Compound & Functional & Unrelaxed work of separation [J/m²] \\
\hline
Td-MoTe2 contact to 1L-ZrSe2 & ML-r²SCAN+rVV10 & 0.27 \\